| Formula | Functional | Remark | Work per unit area to separate the interface into two free surfaces [J/m2] |
|---|---|---|---|
| HfIr3 (110) with a Cu2MgSiS4 (010) overlayer | ML-r2SCAN+rVV10 | this method failed a lab check | 2.3 |
| BiAlO3 (11-20) with a NdB6 (111) overlayer | ML-r2SCAN+rVV10 | this method failed a lab check | 1.8 |
| OsAs2 (010) with a LaOCl (001) overlayer | ML-r2SCAN+rVV10 | this method failed a lab check | 0.3 |
| AlAs (110) with a NaYS2 (10-14) overlayer | ML-r2SCAN+rVV10 | this method failed a lab check | 0.7 |
| Au (110) with a RbBr (100) overlayer, fit 2 | ML-r2SCAN+rVV10 | this method failed a lab check | 0.6 |
| Ni3Ge (111) with a CaB2O4 (101) overlayer | ML-r2SCAN+rVV10 | this method failed a lab check | 1.0 |
| InSb (100) with a FeAl3Si2 (110) overlayer, fit 2 | ML-r2SCAN+rVV10 | this method failed a lab check | 1.5 |
| cubic CaTiO3 (110) with a ZnF2 (110) overlayer | ML-r2SCAN+rVV10 | this method failed a lab check | 1.5 |
| P-4m2 Si3Ge(112) [diamond structure (110)] on P4/ncc Sr3SiO5(110) | ML-r2SCAN+rVV10 | this method failed a lab check | 1.4 |
| Fd-3m LaMg2(111) on P2/c GdTaO4(001) | ML-r2SCAN+rVV10 | this method failed a lab check | 1.4 |
| YOF (0001) with a Xe (110) overlayer | ML-r2SCAN+rVV10 | this method failed a lab check | 0.1 |
| SrZnO2 (001) with a MgBr2 (0001) overlayer, fit 3 | ML-r2SCAN+rVV10 | this method failed a lab check | 0.3 |